Estimates, from a fitted model

For each compound: ML-estimated highest phonon frequency [cm⁻¹]; ML-estimated hardness [GPa]
SbS 302 1.0
CuTm2MgO5 702 9
NiNb$_2$S$_6$ 436 3.4
W$_3$Er$_2$O$_{12}$ 976 4.9
Sn$_3$Ge$_3$Bi$_2$Te$_9$Se$_3$ 190 0.8
InN$_{0.8}$As$_{0.2}$ (P6$_3$mc, No. 186) 554 6.1
Ho$_3$As$_2$O$_9$ 893 6.1
O$_6$WY$_3$ 671 10
VNaOF$_4$ 976 2.1
NaC$_3$ 2337 3.2
CrH$_2$SO$_5$ 2917 5.1
Cr$_2$NiCuO$_8$ 950 6.5
Tl$_4$Ho$_3$SbTe$_8$ 152 1.1
Ga$_{0.43}$Fe$_{1.57}$O$_3$ (Pna2$_1$, No. 33) 735 10
rubidium hexabromoplatinate(IV) 238 0.9
PtNb$_2$C 601 6.8
Hf$_3$Bi$_2$Na$_2$O$_{10}$ 759 6.6
SmGaTeO6 719 7.6
Ni$_2$PHO$_5$ 2490 6.9
Ba$_{1.2}$Sr$_{0.8}$Fe$_{0.97}$Te$_{0.89}$O$_6$ 745 7.9
RhRb$_2$C$_2$ (P-3m1, No. 164) 1916 2.5
CaHf$_{0.8}$Ti$_{0.2}$O$_3$ 801 10
NaPGe$_2$O$_6$ 1097 6.7
Mg2As0.43P1.57O7 1216 7.1